Properties predicted by machine learning (not calculations)

According to ML-r2SCAN+D4, a (0001) slab of arsenic(II) sulfide (P-3m1, #164) has a WF of 4.92 eV.

According to ML-r2SCAN, the (0001) surface of Sr3Tc4O12 (R-3m) has a WF of 3.89 eV.